# Approximate values from a learned model for possibly hypothetical materials

bismuth (#166), isolated Ga impurity by ML-r2SCAN+rVV10 -> impurity solution energy relative to its pure element 0.59 eV